These calculated values have been blurred a little, so none is exact

At the approximate HSE06 level, substitutional La on the Hf site and the H interstitial on neighbouring sites in polar orthorhombic HfO2 shows a binding energy with pair and constituents neutral of 5.02 eV.

According to approximate HSE06, a missing gallium atom beside substitutional zinc on the gallium sublattice in zinc-blende GaAs (remark: Zn_Ga–v_Ga can rearrange into a lower defect; v_Ga can rearrange into a lower defect) has a binding energy (positive if they attract) (Zn_Ga(-1) + v_Ga(-2) → Zn_Ga–v_Ga(-3)) of -0.13 eV.

According to approximate HSE06, the nearest-neighbour pair of one C atom in place of a host Al atom and Y at a site normally held by Al in α-Al2O3 (remark: the host may rearrange around C_Al–Y_Al(+3)) has a pair binding energy for a Fermi level at the valence band's top of 0.67 eV.